# ML estimates for real and hypothetical materials

When ZrCr2 on diamond(111) is calculated with ML-r²SCAN with HSE06 band edges (remark: this method failed a lab check), the electron barrier is 3.84 eV.
We ran ML-r²SCAN with HSE06 band edges on Zr5Ge3 on top of AlN(10-10) (remark: this method failed a lab check) and found that its electron barrier is 2.39 eV.
We ran ML-r²SCAN with HSE06 band edges on ZrNi on top of F-terminated diamond(111) (remark: this method failed a lab check) and found that its electron barrier is 0.52 eV.
When V3Sb on Si(001) is calculated with ML-r²SCAN with HSE06 band edges (remark: this method failed a lab check), the electron barrier is 0.45 eV.
When Hf2Ga on CdTe(110) is calculated with ML-r²SCAN with HSE06 band edges (remark: this method failed a lab check), the electron barrier is -0.07 eV.
When TiP on InP(001) is calculated with ML-r²SCAN with HSE06 band edges (remark: this method failed a lab check), the electron barrier is 0.36 eV.
We ran ML-r²SCAN with HSE06 band edges on RuAl on top of Ge(110) (remark: this method failed a lab check) and found that its electron barrier is 0.62 eV.
We ran ML-r²SCAN with HSE06 band edges on RhSi on top of 6H-SiC(0001) (remark: this method failed a lab check) and found that its electron barrier is 1.36 eV.